Calculated results with some random noise added

Task: estimate the approximate HSE06 result for the vacancy–H complex (V_O–H_i) in hafnon (hafnium orthosilicate).
Answer: (2-/3-) level relative to the valence band maximum 7.07 eV

Q: What does approximate HSE06 give for the C–Li complex (C_O–Li_i) in monoclinic gallia (remark: the host may rearrange around C_O–Li_i(+3); the host may rearrange around C_O–Li_i(+4))?
A: The (4+/3+) level relative to the valence band maximum is 1.59 eV.

Q: What does approximate HSE06 give for a N-for-Se substitution in 2H-tungsten(IV) selenide in P63/mmc, No. 194 (remark: at or just beyond a band edge in HSE06)?
A: The (+/0) level relative to the valence band maximum is 0.08 eV.

Task: estimate the approximate HSE06 result for the Si–vacancy complex (Si_Zn–V_O) in wurtzite zinc(II) oxide in P63mc, No. 186 (remark: Si_Zn–v_O(+4) may not be converged).
Answer: (4+/2+) level relative to the valence band maximum 0.89 eV

Task: estimate the approximate HSE06 result for a Ca-for-Sn substitution in rutile stannic oxide (remark: the host may rearrange around Ca_Sn(+2)).
Answer: (2+/+) level relative to the valence band maximum 0.27 eV

Q: What does approximate HSE06 give for the P–P complex (P_Te–P_Te) in zinc-blende cadmium(II) telluride (remark: a lower state of P_Te–P_Te(+1) may be missing)?
A: The (+/2-) level relative to the valence band maximum is 0.54 eV.

Task: estimate the approximate HSE06 result for a vacancy of Zr next to interstitial H in HfZrO4 in Pc (an ordered alloy) (remark: the host may rearrange around v_Zr–H_i(+2); a lower state of v_Zr–H_i(+2) may be missing; the host may rearrange around v_Zr–H_i(+1)).
Answer: (2+/+) level relative to the valence band maximum 1.07 eV

Task: estimate the approximate HSE06 result for the P–vacancy complex (P_Si–V_C) in 3C-carborundum in F-43m, No. 216.
Answer: (+/0) level relative to the valence band maximum 1.8 eV

Q: What does approximate HSE06 give for As on C's site next to a vacancy of C in C in Fd-3m?
A: The (+/0) level relative to the valence band maximum is 0.37 eV.

Task: estimate the approximate HSE06 result for N on O's site next to a vacancy of Al in θ-Al2O3 in C2/m (remark: N_O–v_Al(-3) may not be converged; N_O–v_Al can rearrange into a lower defect).
Answer: (2-/3-) level relative to the valence band maximum 3.28 eV

Q: What does approximate HSE06 give for the Zr–vacancy complex (Zr_La–V_O) in hexagonal lanthanum(III) oxide?
A: The (+/2-) level relative to the valence band maximum is 4.29 eV.

Q: What does approximate HSE06 give for the F–Lu complex (F_O–Lu_Hf) in monoclinic hafnium dioxide?
A: The (+/0) level relative to the valence band maximum is 0 eV.

Task: estimate the approximate HSE06 result for the C–Zn complex (C_N–Zn_Al) in wurtzite aluminium nitride in P63mc, No. 186 (remark: C_N–Zn_Al(+3) has rearranged away from the named sites).
Answer: (3+/0) level relative to the valence band maximum 0.95 eV

Task: estimate the approximate HSE06 result for the C–H complex (C_i–H_i) in diamond cubic elemental silicon.
Answer: (+/0) level relative to the valence band maximum 0.69 eV

Task: estimate the approximate HSE06 result for interstitial H in zinc-blende ZnTe.
Answer: (+/-) level relative to the valence band maximum 1.56 eV

Q: What does approximate HSE06 give for the Te–vacancy complex (Te_Sb–V_Sb) in zinc-blende gallium(III) antimonide (remark: Te_Sb–v_Sb(0) can rearrange into a lower defect; the host may rearrange around Te_Sb–v_Sb(0); Te_Sb–v_Sb can rearrange into a lower defect)?
A: The (0/2-) level relative to the valence band maximum is 0.95 eV.

Q: What does approximate HSE06 give for the Al–Ga complex (Al_Zr–Ga_Zr) in monoclinic zirconium oxide in P21/c, No. 14 (remark: the host may rearrange around Al_Zr–Ga_Zr(+1))?
A: The (+/0) level relative to the valence band maximum is 0.51 eV.

Q: What does approximate HSE06 give for the Ge–Ge complex (Ge_Si–Ge_Si) in β-trisilicon tetranitride in P63/m, No. 176 (remark: Ge_Si–Ge_Si(-4) has rearranged away from the named sites; Ge_Si–Ge_Si(-4) may not be converged; some electrons of Ge_Si–Ge_Si(-4) may be the host's own)?
A: The (2-/4-) level relative to the valence band maximum is 4.78 eV.

Task: estimate the approximate HSE06 result for the Ge–Hf complex (Ge_Y–Hf_Y) in cubic yttrium(III) oxide in Ia-3, No. 206.
Answer: (2+/0) level relative to the valence band maximum 3.36 eV

Q: What does approximate HSE06 give for Sn on In's site next to a vacancy of In in CuAu-I ordered InGaAs2 in P-4m2 (an ordered alloy) (remark: Sn_In–v_In can rearrange into a lower defect)?
A: The (0/-) level relative to the valence band maximum is 0.56 eV.

Task: estimate the approximate HSE06 result for Sn on Ga's site next to a vacancy of In in InGaZnO4 in P2/m (an ordered alloy) (remark: Sn_Ga–v_In(-1) can rearrange into a lower defect; Sn_Ga–v_In(-2) can rearrange into a lower defect; Sn_Ga–v_In can rearrange into a lower defect).
Answer: (-/2-) level relative to the valence band maximum 1.35 eV

Task: estimate the approximate HSE06 result for the Al–B complex (Al_B–B_N) in h-boron nitride in P63/mmc, No. 194.
Answer: (-/2-) level relative to the valence band maximum 4.31 eV

Q: What does approximate HSE06 give for the As–B complex (As_Si–B_Si) in low quartz (silicon dioxide) (remark: the host may rearrange around As_Si–B_Si(-2))?
A: The (0/2-) level relative to the valence band maximum is 5.56 eV.

Task: estimate the approximate HSE06 result for the Be–vacancy complex (Be_Ga–V_As) in cubic gallium(III) arsenide.
Answer: (2+/0) level relative to the valence band maximum 0.21 eV